Neural-network predictions for materials that may not exist (not calculations):

[ML-r²SCAN] Sm₂(SeO₄)₃(0001) slab (R3̄): directionally averaged tensile surface stress = 0.31 N/m